Ta<sub>2</sub>Sc [#227] / ML-r2SCAN meta-GGA / resistivity ρ at 300 K: 82 μΩ cm
Ti<sub>8</sub>CuN<sub>4</sub>S<sub>8</sub> [#166] / ML-r2SCAN meta-GGA / resistivity ρ at 300 K: 118 μΩ cm
Ba2TcO3 [Immm] / ML-r2SCAN meta-GGA / resistivity ρ at 300 K: 37.4 μΩ cm
ScAl2 [Fd-3m] / ML-r2SCAN meta-GGA / resistivity ρ at 300 K: 18.7 μΩ cm